Rough figures, taken from calculations and perturbed at random

Within approximate DFT-r2SCAN, Ru(i) diffusion in diamond-cubic Ge (Fd-3m) (q = 0, unpaired electrons: 2) is found to have a migration barrier for 3D diffusion of 0.81 eV.